Estimated by a model fitted to DFT

Within ML-estimated HSE06, a Ga_i interstitial beside interstitial C in beta-Ga2O3 is found to have an equilibrium binding energy at mid-gap of -0.72 eV.
Within surrogate HSE06, Au on Ge's site next to Ti on Ge's site in germanium (remark: shallow levels aren't counted) is found to have a 0/-1 level, VBM-referenced of 0.19 eV.
Within ML-estimated HSE06, the P_C-V_C pair in 4H-SiC is found to have an energy lowering upon pairing, P_C(+1) + v_C(0) → P_C–v_C(+1) of 0.73 eV.
Within ML-estimated HSE06, the Hf_Al-Li_i complex in wurtzite AlN (space group P63mc) (remark: shallow levels aren't counted) is found to have a E(0/-1) − E_VBM of 5.23 eV.
A Ti_Ge substitution beside Sr at a Ge site in rutile GeO2 was studied in ML-HSE06 (remark: shallow levels aren't counted), where its E(-1/-2) − E_VBM equals 1.47 eV.
Ta occupying one Hf site as a nearest neighbour of the As-on-O substitution in monoclinic HfO2 (space group P21/c) was studied in estimated HSE06 (remark: shallow levels aren't counted), where its location of ε(+2/0) above the valence band edge equals 2.11 eV.
Within estimated HSE06, one Al atom in place of a host Si atom adjacent to substitutional Br on the Si site in silicon is found to have a binding energy with pair and constituents neutral of 2.24 eV.
Rhenium substituting for zinc next to a Cr_i interstitial in crystalline InGaZnO4, with Ga and Zn ordered in rows was studied in ML-estimated HSE06, where its binding energy for all-neutral constituents equals 0.8 eV.
The first-neighbour pair formed by a single Ca atom replacing Al and P at a site normally held by O in α-Al2O3 was studied in ML-predicted HSE06, where its Fermi-level-dependent binding energy at the conduction band's bottom equals -0.5 eV.
Within estimated HSE06, the K_i defect in the first coordination shell of Hf at a site normally held by C in diamond is found to have a binding energy (positive if they attract) (between neutral defects) of 0.29 eV.
A single Si atom replacing As with the W-on-Ga substitution as its nearest neighbour in zinc-blende GaAs (space group F-43m) was studied in surrogate HSE06 (remark: shallow levels aren't counted), where its E_C − ε(+1/0) equals 0.6 eV.
Within ML-HSE06, a nearest-neighbor pair of interstitial H and Hf at an In site in cubic InP (space group F-43m) is found to have a binding energy at E_F = mid-gap of -0.25 eV.
A nearest-neighbor pair of Mg replacing a Zr atom and substitutional Li on the Hf sublattice in Hf0.5Zr0.5O2 in hafnia's polar orthorhombic form, with Hf and Zr in alternate (001) planes was studied in ML-estimated HSE06, where its binding energy for all-neutral constituents equals 1.5 eV.
Within ML-estimated HSE06, the C_N-W_B pair in cubic BN is found to have a binding energy evaluated at the valence band's top of 2.13 eV.
Lu occupying one Zn site as a nearest neighbour of substitutional Ni on the Zn site in zinc-blende ZnS (space group F-43m) was studied in ML-predicted HSE06 (remark: shallow levels aren't counted), where its (+1/0) level measured from the valence band maximum equals 1.91 eV.
Within ML-predicted r2SCAN, Cl_O with a neighbouring V_O in charge state +3 in BeO (wurtzite) is found to have a migration barrier of 2.72 eV.